Properties predicted by machine learning.

Calculations on an As (0001) contact to SnSe monolayer with ML-r2SCAN+rVV10 with HSE06 band edges (remark: this method failed a lab check) yield an electron injection barrier of 1.0 eV.